Calculated results with some random noise added

According to approximate HSE, the complex formed by substitutional F on the O site and a missing Hf atom (F_O–v_Hf) in o-hafnium(IV) oxide in No. 29 (remark: F_O–v_Hf can rearrange into a lower defect; v_Hf can rearrange into a lower defect) has an Eb (F_O^+ + v_Hf^2- → (F_O–v_Hf)^-, positive if bound) of 1.41 eV.